Neural-network predictions for possibly hypothetical materials

At the ML-r2SCAN with HSE06 band edges level, a Se interstitial (Seᵢ) in Ba₂VSe₄ in #11 (in the growth that favours it most) (remark: further charges may be stable) shows a formation energy with Fermi level in mid gap of 0.87 eV. According to ML-DFT (r2SCAN), a (110) slab of Sb₇RhO₁₂ in #2 has a surface energy of 0.23 J/m2. At the ML-HSE06 + spin-orbit coupling level, the junction between AlP and GaAs₀.₃₇₅P₀.₆₂₅ on a (001) Al₀.₄₃₇₅Ga₀.₅₆₂₅As substrate (remark: this method failed a lab check) shows an electron barrier from the first layer into the second of 0.54 eV. According to ML-r2SCAN+rVV10, CaLu₂CeSeS₅ in #8 has a shear modulus of 30.0 GPa. At the ML-DFT (r2SCAN) level, a-Si₀.₈₃Mg₀.₁₁Y₀.₀₆O₀.₉₉N₀.₅₈ (remark: a learned potential made the glass) shows a formation energy of -2.19 eV/atom. According to ML-DFT (r2SCAN), a (010) slab of RbPrMgSe₃ in #63 (remark: 4f levels left out) has an ionization potential of 3.92 eV. According to ML-HSE06 + spin-orbit coupling, the junction between Si₀.₇₅Ge₀.₂₅ and Si₀.₃₇₅Ge₀.₆₂₅ on a (001) Si₀.₄₃₇₅Ge₀.₅₆₂₅ substrate (remark: this method failed a lab check) has a hole barrier from the first layer into the second of -0.24 eV. At the ML-DFT (r2SCAN) level, ScAl₇GaB₇N₁₆ in #3 shows a static dielectric constant of 8.4. According to ML-DFT (r2SCAN), Zn5Re2N8 in P-42m has a predicted band gap of 1.13 eV. At the ML-hybrid DFT (HSE06) level, Cd2AlAsS2 in Imm2 shows a predicted band gap of 1.92 eV. At the ML-r2SCAN+rVV10 level, SrV₂O₆(100) (Pnma) deposited on ScTaO₄(010) (P2/c) (remark: this method failed a lab check) shows a work of separation of 0.35 J/m². According to ML-r2SCAN+rVV10, amorphous Sr74Al24Si2 oxynitride with 65% N (remark: a learned potential made the glass) has a Young's modulus of 58 GPa.